Neural-network predictions for materials that may not exist (not first-principles results)

ML-HSE06 run on BaSi2O5 in Pnma, As on Si's site (remark: further charges may be stable) finished: E(+1/0) - E_VBM = 3.67 eV
ML-HSE06 run on BaMgO2 in Cmcm, No. 63, interstitial Mg (remark: further charges may be stable) finished: E(+1/0) - E_VBM = 4.66 eV
ML-HSE06 run on AgCd2InS4 in I-42m, No. 121, I substitutional on S (remark: further charges may be stable) finished: E(+1/0) - E_VBM = 1.76 eV
ML-DD-RSH-CAM run on Si7H10N2 in I-4, H vacancy (remark: further charges may be stable) finished: E(+1/0) - E_VBM = 1.92 eV
ML-HSE06 run on Li8N2Se in I41md, S on N's site (remark: further charges may be stable) finished: E(+1/0) - E_VBM = 3.10 eV
ML-HSE06 run on luzonite-type In0.25Ga0.75N, Si substitutional on Ga (remark: further charges may be stable) finished: E(+1/0) - E_VBM = 2.11 eV
ML-DD-RSH-CAM run on La2SiO4 in Pc, No. 7, La-on-Si antisite defect (remark: further charges may be stable) finished: E(+1/0) - E_VBM = 1.05 eV
ML-HSE06 run on magnesium metavanadate in Pbcn, No. 60, Sn substitutional on vanadium (remark: further charges may be stable) finished: E(+1/0) - E_VBM = 0.58 eV
ML-HSE06 run on Ba6Bi10O21 in P1, No. 1, Bi-on-Ba antisite defect (remark: further charges may be stable) finished: E(+1/0) - E_VBM = 2.38 eV
ML-r2SCAN with HSE06 band edges run on Tl4S3 in Pnma, No. 62, Tl-on-S antisite defect (remark: further charges may be stable) finished: E(+1/0) - E_VBM = 0.98 eV
ML-HSE06 run on MgZn2S3 in Imm2, Al on Mg's site (remark: further charges may be stable) finished: E(+1/0) - E_VBM = 3.66 eV
ML-HSE06 run on Sr5OSe4 in I4, No. 79, interstitial Sr (remark: further charges may be stable) finished: E(+1/0) - E_VBM = 3.27 eV
ML-HSE06 run on CdBiPS in P21, Tb on Cd's site (remark: further charges may be stable; 4f levels left out) finished: E(+1/0) - E_VBM = 1.24 eV
ML-r2SCAN with HSE06 band edges run on ordered In0.5Ga0.5P in I-42d, No. 122, P-on-In antisite defect (remark: further charges may be stable) finished: E(+1/0) - E_VBM = 1.12 eV
ML-HSE06 run on magnesium cyanamide in P63/mmc, No. 194, S substitutional on N (remark: further charges may be stable) finished: E(+1/0) - E_VBM = 2.77 eV
ML-r2SCAN with HSE06 band edges run on Ca3SeS2 in P-3m1, No. 164, F substitutional on Se (remark: further charges may be stable) finished: E(+1/0) - E_VBM = 3.06 eV